glassy tantalum silicon yttrium oxynitride (Ta₀.₃₇Si₀.₃₅Y₀.₂₈O₁.₂₄₅N₀.₅₃₃)
functional: ML-r2SCAN meta-GGA
remark: a learned potential made the glass
estimated bandgap with tail states: 2.9 eV